Estimates, from a fitted model

Columns: ML-estimated band gap [eV]; ML-estimated Debye temperature [kelvins]; ML-estimated enthalpy of formation [eV/atom]
Sc7CsSe11 | 1.27 259 -1.90
NiIn5Te8 | 0.71 169 -0.38
BiKSe3 | 1.20 150 -0.61
Cu2Ge0.7Sn0.3S2Se | 1.32 284 -0.38
KSb3Se2O12 | 3.94 299 -1.42
ReCs2F9 | 3.14 137 -2.55
WVO5 | 1.60 337 -2.29
Rb2Pd3S4 [Fmmm] | 1.67 165 -0.80
AgAl0.57Ga0.43O2 | 2.80 425 -1.89
Eu0.7Ce0.3N | 1.07 334 -1.52
Ga3Al6Sr12As17 | 1.42 266 -1.05
orthorhombic AgNbK2Se4 [Fddd] | 2.14 150 -0.97
HfLi2TeS6 | 2.01 263 -1.05
Nb4Lu2O13 | 3.92 427 -3.20
KH2ClO5 | 7.72 279 -0.81
SnAg2CdSe4 | 1.05 167 -0.38